Calculated results with some random noise added

## polar orthorhombic HfO2 (Pca21), nearest-neighbour configuration of a single C atom replacing O and F on the O sublattice
approximate HSE06 results
thermodynamic charge transition level (+4/+2) from the valence band: 2.99 eV

## diamond cubic Si (Fd-3m), N interstitial with the Bi-on-Si substitution as its nearest neighbour
approximate HSE06 results
energy of the +2/+1 transition above the valence band top: -0.17 eV